{"compound": "Mo29Fe35Y36 amorphous alloy", "method": "ML-r2SCAN meta-GGA", "remark": "a learned potential made the glass", "formation energy [eV/atom]": 0.3}
{"compound": "amorphous 90Ta2O5-10Sc2O3 (mol%)", "method": "ML-r²SCAN+rVV10", "remark": "a learned potential made the glass", "formation energy [eV/atom]": -3.1}
{"compound": "amorphous Te30S70", "method": "ML-r²SCAN+rVV10", "remark": "a learned potential made the glass", "formation energy [eV/atom]": 0.1}
{"compound": "amorphous W67B23Nb10", "method": "ML-r2SCAN meta-GGA", "remark": "a learned potential made the glass", "formation energy [eV/atom]": 0.1}
{"compound": "a-Ge24Ag12S64", "method": "ML-r²SCAN+rVV10", "remark": "a learned potential made the glass", "formation energy [eV/atom]": -0.2}
{"compound": "amorphous 30.7P2O5-49.7SnO2-19.6ZnO (mol%)", "method": "ML-r²SCAN+rVV10", "remark": "a learned potential made the glass", "formation energy [eV/atom]": -2.1}
{"compound": "amorphous 60In2O3-27.2WO3-12.8MgO (mol%)", "method": "ML-r²SCAN+rVV10", "remark": "a learned potential made the glass", "formation energy [eV/atom]": -2.0}
{"compound": "a-Si0.94Mg0.06O0.795N0.764", "method": "ML-r²SCAN+rVV10", "remark": "a learned potential made the glass", "formation energy [eV/atom]": -1.9}
{"compound": "amorphous Nb36Ti31W20P13 oxide", "method": "ML-r²SCAN+rVV10", "remark": "a learned potential made the glass", "formation energy [eV/atom]": -2.8}
{"compound": "a-Ag7Te80Se13", "method": "ML-r²SCAN+rVV10", "remark": "a learned potential made the glass", "formation energy [eV/atom]": 0.1}
{"compound": "amorphous 47.6HfO2-33.3TeO2-12.5La2O3-6.5Sc2O3 (mol%)", "method": "ML-r²SCAN+rVV10", "remark": "a learned potential made the glass", "formation energy [eV/atom]": -3.0}
{"compound": "amorphous 77.3ZnO·19.6SnO2·3.1In2O3", "method": "ML-r²SCAN+rVV10", "remark": "a learned potential made the glass", "formation energy [eV/atom]": -1.6}
{"compound": "amorphous 43.8Al2O3-54ZrO2-2.2P2O5 (mol%)", "method": "ML-r²SCAN+rVV10", "remark": "a learned potential made the glass", "formation energy [eV/atom]": -3.4}
{"compound": "amorphous 67.7SnO2-24.7ZrO2-7.5Ga2O3 (mol%)", "method": "ML-r²SCAN+rVV10", "remark": "a learned potential made the glass", "formation energy [eV/atom]": -2.2}
{"compound": "amorphous 63Ga2O3·37La2O3", "method": "ML-r²SCAN+rVV10", "remark": "a learned potential made the glass", "formation energy [eV/atom]": -2.7}
{"compound": "Ni84Y7Zn6B3 amorphous alloy", "method": "ML-r2SCAN meta-GGA", "remark": "a learned potential made the glass", "formation energy [eV/atom]": 0.0}